Estimates only: a machine-learned model predicted what each named method would give, and no value below is a calculation or measurement. Some random noise has been added.

The estimated HSE06 neutral complex binding energy for the first-neighbour pair formed by the S_O substitutional defect and Be on the Al sublattice in Al2O3 (C2/m) is 1.9 eV.
When a vacant In site and the Ag-on-Ga substitution on neighbouring sites in crystalline InGaZnO4, with Ga and Zn ordered in rows is treated with estimated HSE06, the defect-pair binding energy (all species neutral, positive for attraction) is about 0.6 eV.
When the N_i defect and the Se_O substitutional defect on neighbouring sites in TiO2 (P42/mnm) is treated with estimated HSE06, the pair stabilization energy (energy saved by combining two neutral defects into a neutral complex) is about 1.7 eV.
According to estimated HSE06, the pair stabilization energy (energy saved by combining two neutral defects into a neutral complex) for the 1NN complex of the Cr adatom with the Co adatom in monolayer WSe2 equals about 2.0 eV.
For O substituting for N paired with the Cl interstitial at nearest-neighbour distance in AlN, we find the estimated HSE06 binding energy (drop in energy from two distant neutral defects to one neutral pair) to be about 4.1 eV.
If you need the pair binding energy for a defect pair in orthorhombic Si2N2O with one W atom in an interstitial position next to C on the O sublattice (remark: all defects neutral), estimated HSE06 gives 5.42 eV.
Result for the Zr interstitial with one Mn atom in an interstitial position as its nearest neighbour in SiC (F-43m), estimated HSE06 level, association energy (energy released on pairing, with all species neutral): 3.0 eV.
Entry for the nearest-neighbour configuration of a vacancy left by a missing Ce atom and F on the O sublattice in CeO2: estimated HSE06 pair binding energy (energy of the isolated neutral defects minus that of the neutral pair) = about 2.5 eV.
Modelling a pair of adjacent defects in monolayer MoS2 comprising the In-on-Mo substitution and Sb substituting for Mo (remark: all defects neutral) with estimated HSE06, one finds that the defect-pair binding energy is about 1.33 eV.
Estimated HSE06 | a vacant Hf site and the H_O substitutional defect side by side in HfSiO4 | pair binding strength (energy by which the neutral pair lies below its separate neutral constituents) | about 4.8 eV
For a system consisting of the 1NN complex of substitutional Na on the Be site with the Ga-on-Be substitution in wurtzite BeO (remark: all defects neutral), the estimated HSE06 binding energy is 6.6 eV.
Estimated HSE06 puts the neutral-pair binding energy for one Ta atom in place of a host Hf atom and an empty O lattice site side by side in hafnon, HfSiO4 at 0.34 eV.
Evaluating the pair binding energy for LaAlO3 (R-3c) containing the Au-on-Al substitution and the C-on-O substitution as nearest neighbours (remark: all defects neutral) with estimated HSE06 gives 2.2 eV.
In estimated HSE06, the neutral-pair binding energy associated with one Br atom in place of a host O atom adjacent to an interstitial Nb atom in θ-Al2O3 is -1.03 eV.
For a pair of adjacent defects in BAs comprising an extra Au atom between lattice sites and an extra O atom between lattice sites, the pair binding strength (energy by which the neutral pair lies below its separate neutral constituents) expected from estimated HSE06 is 1.0 eV.
